Approximate values from a learned model for known or invented materials:

amorphous Fe75Ta19C6 was studied in ML-r²SCAN (remark: a learned potential made the glass), where its ΔE_f equals 0.14 eV atom⁻¹.
Ti86H14 glass (at.%, ρ = 2.665 g/cm³) was studied in ML-r²SCAN+rVV10 (remark: a learned potential made the glass), where its ΔE_f equals 0.12 eV atom⁻¹.
Within ML-r²SCAN+rVV10, amorphous Ge23Y48As29 (remark: a learned potential made the glass) is found to have a ΔE_f of -1.04 eV atom⁻¹.
Within ML-r²SCAN+rVV10, (La2O3)0.266(ZrO2)0.291(MgO)0.241(HfO2)0.203 glass (remark: a learned potential made the glass) is found to have a ΔE_f of -3.61 eV atom⁻¹.